Estimates, from a fitted model

Columns: ML-estimated fundamental gap [eV]; ML-estimated highest phonon frequency ω_max [cm-1]; ML-estimated room-temperature thermal conductivity [W m⁻¹ K⁻¹]; ML-estimated melting point [K]; ML-estimated formation enthalpy per atom [eV atom⁻¹]
Ag1 Ce1 Mg1 P2 0.83 331 1.95 1500 -1.0
Ga2 Mg2 Te5 1.64 308 1.96 1100 -0.72
In4 K1 Lu1 S8 2.14 351 1.59 1400 -1.1
As1 Li3 Mn2 Se11 1.38 354 1.28 800 -0.59
Tl3NbO3.72Se0.28 2.56 751 0.69 930 -1.6
Ag2ZnSnS2.34Se1.66 1.63 345 0.60 1100 -0.45
ReN0.2O1.8 0.87 871 9.1 1800 -1.4
P21/c Ge5MoO8 2.87 852 4.01 1100 -1.7
Ba2 Mn1 O1 S6 Si2 3.58 762 1.15 1400 -1.8
P212121 LiHSe0.2S0.8O3 6.06 2280 1.19 610 -1.6
Ag3 Cl1 S1 1.23 287 0.360 860 -0.29
Ga2 Mg2 Se5 2.36 378 3.00 1300 -1.1
Si0.96Ge0.04O2 8.28 1183 4.91 1400 -3.1
O8 P2 Pd1 Sr2 2.61 1145 2.93 1500 -2.7
CsGdZn0.9Hg0.1Te3 2.03 191 0.71 1400 -1.2
KSm0.9Ga0.1GeSe4 2.16 296 0.85 1100 -1.2
Fe0.85Ni0.15CuSe2 0.20 265 3.99 1000 -0.36
Co2Si0.96Ge0.04O4 3.78 950 3.69 1700 -2.1
F2 K1 S6 Yb1 1.88 600 1.37 750 -1.4
Cu1 O1 P1 Sb1 0.97 639 4.11 940 -0.66
Ag2 Sn2 Te6 Zn1 0.59 195 0.64 870 -0.25
O0.15S0.85 2.66 853 1.87 360 -0.25
Ga1 K1 O4 Zn2 3.73 709 5.4 1600 -2.0
Ir0.1675Rh0.5025S2 1.31 473 8.1 1400 -0.50
Ia-3d Sm3Fe5O12 1.95 722 5.1 1800 -2.6
F-43m Al0.85Ga0.15As0.4Sb0.6 1.50 369 9.4 1300 -0.37
TbP2YO8 7.95 1074 6.3 1900 -3.4
InGa2Ag3Se4S2 1.84 343 0.494 1100 -0.53
Er1 La1 P2 S8 3.07 577 1.32 1300 -1.3
Sr1 Te3 Zr1 0.41 205 0.68 1500 -1.4
Ag1 Ga2 Ge1 Li1 S6 3.08 457 0.98 1100 -0.80
Ag1 Cs2 P1 Se4 2.05 460 0.408 870 -0.78